a (0001)-oriented RbCe2Se3 surface (P63/mmc, No. 194) was studied in ML-r2SCAN+rVV10, where its surface energy equals 0.50 J/m².